Surrogate-model predictions

ML-predicted r2SCAN+rVV10 predicts that the RuAl(100)/cubic ZnS(110) interface (remark: this method failed a lab check: work of separation) has a work of separation of 2.71 J m-2.
ML-predicted r2SCAN+rVV10 gives the Zr₅Si₃(0001)/WC(10-11) interface a work of separation of 4.13 J m-2.
ML-predicted r2SCAN+rVV10 predicts that P4/mmm MnIr(101) on Pm-3m LaCd(100) has a work of separation of 2.95 J m-2.
ML-predicted r2SCAN+rVV10 gives Cmcm SrSn(111) on P6/mmm ScB2(10-11) a work of separation of 1.55 J m-2.
ML-predicted r2SCAN+rVV10 gives the Ru(10-10)/RbSmSe₂(10-14) interface (remark: this method failed a lab check: work of separation) a work of separation of 1.76 J m-2.
ML-predicted r2SCAN+rVV10 gives the Ag(100)/RbDyS₂(0001) interface (remark: this method failed a lab check: work of separation) a work of separation of 0.3 J m-2.
ML-predicted r2SCAN+rVV10 predicts that the TiGa₃(001)/SrCO₃(101) interface (remark: this method failed a lab check: work of separation) has a work of separation of 0.68 J m-2.
ML-predicted r2SCAN+rVV10 predicts that the Be(0001)/ErNiSb(110) interface (remark: this method failed a lab check: work of separation) has a work of separation of 2.25 J m-2.
ML-predicted r2SCAN+rVV10 gives P63/mmc Os(0001) on R-3 Y6WO12(10-11) (remark: this method failed a lab check: work of separation) a work of separation of 1.73 J m-2.
ML-predicted r2SCAN+rVV10 gives Im-3m Li(100) on F-43m SiGe(110) (remark: this method failed a lab check: work of separation) a work of separation of 2.31 J m-2.
ML-predicted r2SCAN+rVV10 predicts that the NaYS₂(0001)/BeO(10-10) interface has a work of separation of 0.39 J m-2.
ML-predicted r2SCAN+rVV10 predicts that P6/mmm MgB2(10-11) on P4/mmm NbIr(101) has a work of separation of 3.83 J m-2.
ML-predicted r2SCAN+rVV10 predicts that the SrTiO₃(100)/ZrSe₃(001) interface has a work of separation of 0.48 J m-2.
ML-predicted r2SCAN+rVV10 predicts that the ScPt₃(100)/SrPd₅(0001) interface has a work of separation of 4.03 J m-2.
ML-predicted r2SCAN+rVV10 predicts that the TiB₂(10-11)/CrN(100) interface (remark: this method failed a lab check: work of separation) has a work of separation of 2.46 J m-2.
ML-predicted r2SCAN+rVV10 gives the BaNb₄O₆(001)/LaRh(010) interface a work of separation of 1.51 J m-2.
ML-predicted r2SCAN+rVV10 gives P-3m1 ZrTe2(0001) on R-3m Ti8C5(0001) a work of separation of 2.17 J m-2.
ML-predicted r2SCAN+rVV10 gives Pnma IrGe(101) on Fm-3m LuS(100) a work of separation of 2.28 J m-2.
ML-predicted r2SCAN+rVV10 predicts that C2/m CoGe(001) on Pm-3m AuZn(100) has a work of separation of 3.12 J m-2.
ML-predicted r2SCAN+rVV10 gives the RuGa₂(001)/GaAs(100) interface a work of separation of 1.8 J m-2.
ML-predicted r2SCAN+rVV10 gives Pt(111) on KCl(110) (rock salt structure) (remark: this method failed a lab check: a work of adhesion's change between two substrates) a work of separation of 0.62 J m-2.
ML-predicted r2SCAN+rVV10 gives P-3m1 Pr2O2Se(0001) on Ibam Ba2ZnBi2(110) a work of separation of 0.48 J m-2.
ML-predicted r2SCAN+rVV10 gives the TiIr₃(110)/Ca₄P₂O(001) interface (remark: this method failed a lab check: work of separation) a work of separation of 2.32 J m-2.
ML-predicted r2SCAN+rVV10 predicts that I4/mmm NbGa3(101) on Fddd TiGe2(111) has a work of separation of 2.51 J m-2.
ML-predicted r2SCAN+rVV10 gives Sc(0001)/molybdenum disilicide-structured MoSi₂(110) (remark: this method has passed no lab check, and failed one on pairs that react) a work of separation of 3.49 J m-2.
ML-predicted r2SCAN+rVV10 predicts that the YZn(110)/Nd₂O₂Te(103) interface (remark: this method failed a lab check: work of separation) has a work of separation of 1.26 J m-2.
ML-predicted r2SCAN+rVV10 gives Pm-3m BaMoO3(111) on P42/mnm RuO2(100) a work of separation of 3.63 J m-2.
ML-predicted r2SCAN+rVV10 predicts that Zr(0001)/ZrO₂(101) (tetragonal zirconia type) (remark: this method failed a lab check: a work of adhesion's change between two substrates) has a work of separation of 2.23 J m-2.
ML-predicted r2SCAN+rVV10 gives the BaAl₂O₄(0001)/LiRhO₂(0001) interface a work of separation of 2.23 J m-2.
ML-predicted r2SCAN+rVV10 gives the WS₂(0001)/CaTiO₃(100) interface a work of separation of 0.3 J m-2.
ML-predicted r2SCAN+rVV10 gives the LuMg(111)/Tc(10-10) interface a work of separation of 3.98 J m-2.
ML-predicted r2SCAN+rVV10 gives F-43m GaP(110) on P42/mnm TiO2(101) a work of separation of 0.54 J m-2.